# Surrogate-model predictions for known or invented materials

Crystal  Symmetry  Method  Debye temperature TD [K]
Ba2Sc7RuO7  Fmmm  ML-DFT-r2SCAN  443
C14H6Dy2In2O18  P-1  ML-r2SCAN+rVV10  359